Machine-learning estimates, not calculations

| formula | space group | case | method | remark | result |
|---|---|---|---|---|---|
| low quartz (SiO2) | - | one Be atom in place of a host Si atom immediately neighbouring the Li interstitial | ML-estimated HSE06 | shallow levels aren't counted | 0/-1 transition level relative to the CBM (downward) 6.02 eV |
| beta-Ga2O3 | C2/m | Zr on Ga's site next to interstitial Fe | estimated HSE06 | shallow levels aren't counted | CBM-referenced depth of ε(+3/+2) 2.46 eV |
| zincite (ZnO) | - | P substituting for O directly beside a single Na interstitial | ML-predicted HSE06 | shallow levels aren't counted | +4/+2 thermodynamic level below the CBM 2.51 eV |
| monoclinic HfO2 | - | Co_i defect as a nearest neighbour of one Nb atom in place of a host Hf atom | estimated HSE06 | shallow levels aren't counted | distance of the +1/0 level below the conduction band 1.76 eV |
| bixbyite In2O3 | - | La on In's site next to Sn on In's site | ML-predicted HSE06 | shallow levels aren't counted | +2/+1 transition level relative to the CBM (downward) 2.46 eV |
| monoclinic ZrO2 | - | nearest-neighbour configuration of a single Al atom replacing Zr and Fe substituting for Zr | ML-estimated HSE06 | shallow levels aren't counted | ε(+1/0) measured down from the conduction band edge 4.31 eV |
| wurtzite GaN | - | first-neighbour pair formed by one Ca atom in place of a host Ga atom and one Ge atom in place of a host Ga atom | ML-HSE06 | shallow levels aren't counted | E_C − ε(+1/0) 3.02 eV |
| cubic Sc2O3 | Ia-3 | Al_Sc-Ta_Sc complex | ML-HSE06 | shallow levels aren't counted | energy of the +1/0 transition below the conduction band bottom 0.95 eV |
| fluorite CaF2 | - | O on F's site next to a vacancy of Ca | ML-HSE06 | shallow levels aren't counted | transition level below conduction band (-1/-2) 5.64 eV |
| h-BN | - | Mo_B-Fe_i complex | ML-estimated HSE06 | shallow levels aren't counted | depth of the +3/+2 level below the CBM 4.98 eV |
| β-Si3N4 | - | C_Si-Sn_Si complex | surrogate HSE06 | shallow levels aren't counted | 0/-2 level below the conduction band minimum 1.83 eV |
| CuAu-I ordered InGaAs2 | P-4m2 | Ta_In-Zn_Ga complex, an ordered alloy | ML-predicted HSE06 | shallow levels aren't counted | CBM-referenced depth of ε(+1/0) 0.03 eV |
| C-type Y2O3 | - | 1NN complex of substitutional Ta on the Y site with Ga substituting for Y | surrogate HSE06 | shallow levels aren't counted | ε(+2/+1) measured down from the conduction band edge 1.22 eV |
| zinc-blende GaAs | - | Mo on Ga's site next to interstitial Li | estimated HSE06 | shallow levels aren't counted | charge transition level (+1/0) below the conduction band minimum 0.57 eV |
| α-Al2O3 | - | nearest-neighbour configuration of C substituting for Al and the Ba-on-Al substitution | estimated HSE06 | shallow levels aren't counted | transition level below conduction band (+3/+2) 8.03 eV |
| 2H-WSe2 | - | Co interstitial beside a Re_W substitution | estimated HSE06 | shallow levels aren't counted | E_C − ε(+2/+1) 0.91 eV |
| tetragonal SrTiO3 | - | Zn-on-Sr substitution and Sc at a site normally held by Sr side by side | ML-estimated HSE06 | shallow levels aren't counted | distance of the +1/-1 level below the conduction band 0.09 eV |
| 4H-SiC | - | As on Si's site next to Te on Si's site | ML-estimated HSE06 | shallow levels aren't counted | energy of the +3/+2 transition below the conduction band bottom 1.39 eV |
| C | Fd-3m | Te substituting for C paired with a Fe_i interstitial | ML-HSE06 | shallow levels aren't counted | +2/+1 thermodynamic level below the CBM 3.55 eV |
| diamond cubic Si | Fd-3m | one Ge atom in place of a host Si atom next to Cl at an interstitial site | ML-estimated HSE06 | shallow levels aren't counted | E_C − ε(+1/0) 0.07 eV |
| crystalline InGaZnO4, with Ga and Zn ordered in rows | - | complex of Al replacing an In atom and a Ga vacancy | ML-predicted HSE06 | shallow levels aren't counted | 0/-2 transition level relative to the CBM (downward) 1.32 eV |